La$_3$NbO$_7$ (P2$_1$2$_1$2, no. 18), (0 1 0) slab, from the bulk band edges by ML-HSE06 => ionization potential 5.03 eV
Al$_3$NbO$_6$ (R-3, no. 148), (10-14) slab, from the bulk band edges by ML-HSE06 => ionization potential 4.66 eV
GeAsTe$_3$ (P-31m, no. 162), (0001) slab, from the bulk band edges by ML-HSE06 => ionization potential 4.94 eV
Ni(H$_2$PCl$_3$)$_2$·H$_2$Cl (P-1, no. 2), (0 1 0) slab, from the bulk band edges by ML-HSE06 => ionization potential 7.89 eV
S (Fd-3m), (331) surface, from the bulk band edges by ML-r2SCAN => ionization potential 6.01 eV
KCuTe (P6$_3$/mmc, no. 194), (10-12) slab, from the bulk band edges by ML-r2SCAN => ionization potential 3.43 eV
indium nitride (InN) (P6$_3$mc, no. 186), (10-10) slab, from the bulk band edges by ML-r2SCAN => ionization potential 5.33 eV
BiIn$_2$GaS$_6$ (C2/c, no. 15), (0 0 1) slab, from the bulk band edges by ML-r2SCAN+rVV10 => ionization potential 6.28 eV
Sr$_3$Mg$_2$Si$_2$N$_6$ (C2/c, no. 15), (1 1 0) slab, from the bulk band edges by ML-HSE06 => ionization potential 2.97 eV
Zn2Mo3O8 (P63mc), (10-10) surface, from the bulk band edges by ML-r2SCAN+U => ionization potential 6.38 eV
strontium hypophosphite (Sr(H$_2$PO$_2$)$_2$) (P4$_1$2$_1$2, no. 92), (0 0 1) slab, from the bulk band edges by ML-HSE06 => ionization potential 7.11 eV
MgGe2N2 (Cmce), (101) surface, from the bulk band edges by ML-r2SCAN => ionization potential 4.49 eV